{"compound": "GaN (000-1)/NbPt2 interface", "method": "ML-r2SCAN meta-GGA", "specific interfacial energy [J m⁻²]": 1.9}
{"compound": "a-SiBC (atomic ratio Si:B:C = 78:11:11, mass density 2.320 g cm⁻³)", "method": "ML-r2SCAN meta-GGA", "remark": "a learned potential made the glass", "static dielectric constant ε0": 19}
{"compound": "C-doped Pt at 550 K", "method": "ML-r2SCAN meta-GGA", "free energy change per solute atom on segregation from the bulk to grain boundaries [eV]": -0.4}
{"compound": "TlScSnBr6", "space_group": "Cc", "method": "ML-r2SCAN+rVV10", "predicted band-gap energy [eV]": 2.8}
{"compound": "Mn12Zn4CdSe2S15", "space_group": "P-1", "method": "ML-r2SCAN meta-GGA", "modulus of elasticity in shear [GPa]": 23}
{"compound": "NbP2S3N3", "space_group": "P-1", "system": "(010) surface", "method": "ML-r2SCAN meta-GGA", "IP [eV]": 6.2}
{"compound": "Li7Te5O16", "space_group": "P-4m2", "method": "ML-r2SCAN+U, with HSE06's ε∞", "static dielectric constant ε0": 14}
{"compound": "BaPSe3 bilayer", "method": "ML-r2SCAN+rVV10", "remark": "this method failed a lab check", "separation work [J m⁻²]": 0.25}
{"compound": "Mg2Ti2N3", "space_group": "C2/m", "system": "(11-1) surface", "method": "ML-r2SCAN meta-GGA", "energy of hydrogen adsorption with the regularized-restored SCAN (r²SCAN) functional [eV]": -0.9}
{"compound": "GaN (000-1)/ScH2 interface", "method": "ML-r2SCAN with HSE06 band edges", "remark": "this method failed a lab check", "ΦBn [eV]": 0.3}
{"compound": "PdSe2 (001)/CaZrO3 (100)", "method": "ML-r2SCAN+rVV10", "remark": "this method failed a lab check", "interface separation energy [J m⁻²]": 0.4}
{"compound": "AsPO4", "space_group": "P21/m", "system": "temperature: 300", "method": "ML-r2SCAN meta-GGA", "average lattice thermal conductivity κL at 300 K without isotope scattering (Boltzmann transport equation, r2SCAN) [W/mK]": 4}